Predictions of a model fitted to DFT for possibly hypothetical materials (not first-principles results):

Calculations on boron nitride (100) [F-43m] grown on potassium selenide (110) [Fm-3m] with ML-r2SCAN+rVV10 (remark: this method failed a lab check) yield an interfacial work of separation of 0.77 J m⁻².